Machine-learning estimates, not calculations

With ML-predicted r2SCAN+rVV10, we obtain for V(110)/Li2SiO3(100) (remark: this method failed a lab check: a work of adhesion's change between two substrates) a separation work of 0.89 J/m².